According to ML-r2SCAN, Sn2Ni4YSc in P-3m1 has a B0 of 116 GPa.